# A fitted model's guesses for known or invented materials (not calculations)

Q: What does ML-r2SCAN shifted to the HSE06 gap give for F6 Fr2 K1 Sc1 in No. 225?
A: The Abbe number (ν$_{d}$) is 83.

Q: What does ML-HSE give for Mg1 S2 Zn1 in No. 8?
A: The estimated smallest valence-to-conduction band separation at the same k-point is 3.86 eV.